1. La6Zr5C3S2O4 [C2/m]: ML-r2SCAN meta-GGA estimated band gap 0.00 eV